Machine-learning estimates, not calculations

| crystal | space group | case | method | remark | result |
|---|---|---|---|---|---|
| zircon-type ZrSiO₄ | - | Na–Ti complex (Na_Zr–Ti_Zr) | ML-HSE06 | shallow levels aren't counted | transition level ε(+/0) measured from the VBM 0.34 eV |
| bixbyite scandium(III) oxide | Ia3̄ | migration of the Sn interstitial, q = 0 | ML-r2SCAN | - | migration barrier 1.18 eV |
| monoclinic hafnium dioxide | P2₁/c | Ba–Be complex (Ba_Hf–Be_Hf) | ML-HSE06 | shallow levels aren't counted | transition level ε(2−/3−) measured from the VBM 2.67 eV |
| CuAu-I ordered In₀.₅Ga₀.₅As | - | C–Ni complex (C_As–Niᵢ), ordered mixed crystal | ML-HSE06 | - | binding energy for (C_As–Niᵢ)⁺ formed from C_As⁻ + Niᵢ²⁺ (energy released on pairing) 0.8 eV |
| zinc-blende silicon carbide | - | N–O complex (Nᵢ–Oᵢ) | surrogate HSE06 | shallow levels aren't counted | transition level ε(2+/+) measured from the VBM 0.25 eV |
| alpha-aluminium oxide | - | vacancy–O complex (V_Al–Oᵢ) | ML-predicted HSE06 | - | binding energy for (V_Al–Oᵢ)³⁻ formed from V_Al³⁻ + Oᵢ⁰ (energy released on pairing) 0.81 eV |
| HfZrO4 | Pc | P on O's site next to Si on Hf's site, an ordered alloy | surrogate HSE06 | shallow levels aren't counted | transition level ε(5+/3+) measured from the VBM 2.23 eV |
| IGZO (InGaZnO₄) | P2/m | Al–Ca complex (Al_In–Ca_Ga), ordered mixed crystal | surrogate HSE06 | shallow levels aren't counted | transition level ε(0/−) measured from the VBM 0.72 eV |
| rutile germanium oxide | P4₂/mnm | S–F complex (S_O–Fᵢ) | ML-HSE06 | - | binding energy for (S_O–Fᵢ)⁺ formed from S_O⁺ + Fᵢ⁰ (energy released on pairing) 1.87 eV |
| zinc-blende indium(III) phosphide | F4̄3m | migration of the vanadium interstitial, q = +2 | ML-HSE06 | - | migration barrier 1.41 eV |
| cubic gallium(III) arsenide | - | In–La complex (In_Ga–La_Ga) | ML-estimated HSE06 | - | binding energy for neutral defects (energy released on pairing) -0.03 eV |
| A-type lanthanum(III) oxide | - | La-site Si neighboring vanadium in an interstitial position | ML-HSE06 | shallow levels aren't counted | transition level ε(+/0) measured down from the CBM 1.08 eV |
| zinc-blende ZnTe | F4̄3m | migration of the Ga interstitial, q = +1 | ML-r2SCAN | - | migration barrier 0.99 eV |
| cubic yttrium(III) oxide | - | C–F complex (C_O–F_O) | estimated HSE06 | - | binding energy for neutral defects (energy released on pairing) 2.33 eV |
| β-Ga2O3 | C2/m | C on Ga's site next to C on O's site | surrogate HSE06 | shallow levels aren't counted | transition level ε(3+/+) measured down from the CBM 1.68 eV |
| anatase (titania) | - | Be–Sc complex (Be_Ti–Sc_Ti) | surrogate HSE06 | shallow levels aren't counted | transition level ε(+/0) measured from the VBM 0.83 eV |
| C | Fd-3m | Hf migration by the vacancy mechanism, diamond-cubic, on C's site, paired with a vacancy of C, charge +1 | surrogate r2SCAN | - | migration barrier 9.06 eV |
| zinc-blende ZnSe | F4̄3m | Ti–W complex (Ti_Zn–W_Zn) | surrogate HSE06 | - | binding energy for (Ti_Zn–W_Zn)⁴⁺ formed from Ti_Zn²⁺ + W_Zn²⁺ (energy released on pairing) -1.31 eV |
| wurtzite aluminum nitride | P6₃mc | Li–Si complex (Li_Al–Si_N) | surrogate HSE06 | shallow levels aren't counted | transition level ε(2−/3−) measured from the VBM 4.31 eV |
| cubic indium sesquioxide | - | vacancy–C complex (V_In–Cᵢ) | ML-HSE06 | - | binding energy for (V_In–Cᵢ)²⁺ formed from V_In⁰ + Cᵢ²⁺ (energy released on pairing) 4.94 eV |
| molybdenite (molybdenum(IV) sulfide) | P6₃/mmc | S-site Cl neighboring vanadium in an interstitial position | ML-predicted HSE06 | - | binding energy for (Cl_S–vanadiumᵢ)⁺ formed from Cl_S⁰ + vanadiumᵢ⁺ (energy released on pairing) 0.34 eV |
| periclase (magnesia) | - | Cl–Na complex (Clᵢ–Naᵢ) | ML-HSE06 | shallow levels aren't counted | transition level ε(2+/+) measured from the VBM 2.8 eV |
| diamond cubic silicon | - | Pd–Zn complex (Pd_Si–Zn_Si) | ML-estimated HSE06 | shallow levels aren't counted | transition level ε(0/−) measured from the VBM 0.93 eV |
| fcc elemental silver | Fm3̄m | migration of the F interstitial | ML-r2SCAN | - | migration barrier 0.32 eV |